# Neural-network predictions for known or invented materials (not calculations)

ML-r2SCAN with HSE06's shift run on Si₃Se₉₇ glass (remark: a learned potential made the glass; this method failed a lab check) finished: predicted Eg (Tauc) = 1.50 eV
ML-r2SCAN with HSE06's shift run on (Ta₂O₅)₀.₃₁₆(WO₃)₀.₃₉₇(Al₂O₃)₀.₁₅₄(HfO₂)₀.₁₃₂ glass (remark: a learned potential made the glass; this method failed a lab check) finished: predicted Eg (Tauc) = 4.30 eV
ML-r2SCAN with HSE06's shift run on Ga₉Te₁₂Se₇₉ glass (remark: a learned potential made the glass; this method failed a lab check) finished: predicted Eg (Tauc) = 1.10 eV
ML-r2SCAN with HSE06's shift run on Si₀.₈₃B₀.₁₇O₀.₆₀₆N₀.₈₇₂ glass (remark: a learned potential made the glass; this method failed a lab check) finished: predicted Eg (Tauc) = 4.88 eV
ML-r2SCAN with HSE06's shift run on (In₂O₃)₀.₂₂(Ga₂O₃)₀.₁₉₉(GeO₂)₀.₃₈₃(ZnO)₀.₁₉₉ glass (remark: a learned potential made the glass; this method failed a lab check) finished: predicted Eg (Tauc) = 2.83 eV
ML-r2SCAN with HSE06's shift run on (MgO)₀.₈₂₄(Ta₂O₅)₀.₁₇₆ glass (remark: a learned potential made the glass; this method failed a lab check) finished: predicted Eg (Tauc) = 5.05 eV
ML-r2SCAN with HSE06's shift run on amorphous Si27Sb12Te61 (remark: a learned potential made the glass; this method failed a lab check) finished: predicted Eg (Tauc) = 1.11 eV
ML-r2SCAN with HSE06's shift run on (B₂O₃)₀.₅₅₇(Lu₂O₃)₀.₁₈₃(SiO₂)₀.₂₆₁ glass (remark: a learned potential made the glass; this method failed a lab check) finished: predicted Eg (Tauc) = 6.85 eV